Estimated by a model fitted to DFT

{"formula": "Pbcn Mo2C(010) on R-3m GaGeTe(0001)", "xc": "ML-estimated r2SCAN+rVV10", "remark": "this method failed a lab check: work of separation", "work of separation [J/m²]": 1.51}
{"formula": "rhombohedral Sb(0001) with a rhombohedral perovskite LaCuO3(01-12) overlayer", "xc": "ML-estimated r2SCAN+rVV10", "work of separation [J/m²]": 1.69}
{"formula": "Fm-3m Rh(111) on Cmc21 BaZnF4(110)", "xc": "ML-estimated r2SCAN+rVV10", "remark": "this method failed a lab check: work of separation", "work of separation [J/m²]": 0.64}
{"formula": "cubic ZrRh3(110) with an A15 W(110) overlayer", "xc": "ML-estimated r2SCAN+rVV10", "work of separation [J/m²]": 5.63}
{"formula": "hexagonal Hf3Al3C5(0001) with a cubic PdCu3(111) overlayer", "xc": "ML-estimated r2SCAN+rVV10", "work of separation [J/m²]": 3.53}
{"formula": "Fddd TiSi2(001) on P63/mcm Y5Ge3(10-10)", "xc": "ML-estimated r2SCAN+rVV10", "work of separation [J/m²]": 2.61}
{"formula": "ferroelectric orthorhombic HfO2(100) with a CsCl-type YbPd(110) overlayer", "xc": "ML-estimated r2SCAN+rVV10", "remark": "this method failed a lab check: work of separation", "work of separation [J/m²]": 1.62}
{"formula": "cubic ScPt3(111) with a tetragonal Mo5Si3(110) overlayer", "xc": "ML-estimated r2SCAN+rVV10", "work of separation [J/m²]": 4.08}